Formula & Space group & System & Functional & Result \\
\hline
C9H5BrO2 & P21 & (10-1) surface & an ML model of the study of adsorption in HSE06+D4 (starting from r2SCAN's structures) & adsorption energy of F by HSE06+D4 0.7 eV \\
Ba8YMn & P21 & - & ML-DFT (r2SCAN) & shear modulus 6 GPa \\
single-layer PtTe$_2$/TaC (100) interface & - & - & ML-r2SCAN+rVV10 & unrelaxed work of separation 1.0 J/m² \\
MgHgCd$_2$S$_4$ & I$\bar{4}$2m, #121 & - & ML-r2SCAN and r2SCAN+rVV10 & electronic permittivity 5.5 \\